Values estimated by a neural network for materials that may not exist:

With ML-DFT-r2SCAN, we obtain for Ni12CuSn3 (space group P-1) a free-carrier plasma frequency of 3.30 eV.
Calculations on a Cu(111) contact to 1L MoSi2N4 with ML-r²SCAN+rVV10 with HSE06 band edges (remark: this method failed a lab check) yield an electron barrier height of 0.60 eV.